Machine-learning estimates, not calculations

Compound & Symmetry & System & Method & Result \\
\hline
4H-SiC & P63mc & interstitial Cr next to interstitial Li & surrogate HSE & binding energy (positive if they attract) (Fermi level at mid-gap) 0.05 eV \\
m-ZrO2 & - & aluminum–tin defect pair (Al(Zr)–Sn(Zr)) & ML-HSE & binding energy (positive if they attract) (Al_Zr(0) + Sn_Zr(0) → Al_Zr–Sn_Zr(0)) 0.18 eV \\
HfZrO4 & Pc & tantalum–chromium defect pair (Ta(Zr)–Cr(i)), an ordered alloy & estimated HSE & binding energy (positive if they attract) (Ta_Zr(0) + Cr_i(-1) → Ta_Zr–Cr_i(-1)) 0.7 eV \\
α-quartz GeO2 & P3121 & Ga on Ge's site next to Mo on Ge's site & ML-predicted HSE & binding energy (positive if they attract) (between neutral defects) 2.85 eV \\
cubic BAs & - & gallium–vacancy defect pair (Ga(B)–V(B)) & estimated HSE & binding energy (positive if they attract) (between neutral defects) 0.42 eV \\
monoclinic HfO2 & P21/c & vacancy–beryllium defect pair (V(Hf)–Be(i)) & surrogate HSE & binding energy (positive if they attract) (between neutral defects) 8.09 eV \\
zircon-type ZrSiO4 & - & beryllium–hydrogen defect pair (Be(i)–H(i)) & estimated HSE & binding energy (positive if they attract) (Be_i(+2) + H_i(-1) → Be_i–H_i(+1)) 2.01 eV \\
rutile TiO2 & P42/mnm & tin–hydrogen defect pair (Sn(Ti)–H(i)) & ML-estimated HSE & binding energy (positive if they attract) (between neutral defects) -0.07 eV \\